Output of a DFT surrogate

GaP$_{0.5}$As$_{0.5}$/Ga$_{0.3125}$In$_{0.6875}$P heterojunction, pseudomorphic on In$_{0.3125}$Ga$_{0.6875}$As(001)
functional: ML-HSE06 with spin–orbit coupling
remark: this method failed a lab check
barrier height for holes going from GaAs$_{0.5}$P$_{0.5}$ to In$_{0.6875}$Ga$_{0.3125}$P: 0.39 eV

Ga$_2$Rh$_3$Zn (01$\bar{1}$1) surface (space group P$\bar{3}$m1, trigonal)
functional: ML-r2SCAN
surface energy per unit area: 2.00 J/m²